Surrogate-model predictions

TaN(112̄0) [P6̄m2]/Y₃Ge₅(010) | surrogate r2SCAN+rVV10 | work of separation: 2.73 J/m2
MoSi₂(001)/HgIn(112̄0) | surrogate r2SCAN+rVV10 | work of separation: 1.47 J/m2